# Neural-network predictions for known or invented materials (not first-principles results)

- amorphous Si0.48Al0.4P0.12O1.86: ML-r2SCAN+rVV10 (remark: a learned potential made the glass) mean coordination of the cations 4.09
- monoclinic CaY2ThSe4 in P2/m: ML-r²SCAN lowest plasmon 7.5 eV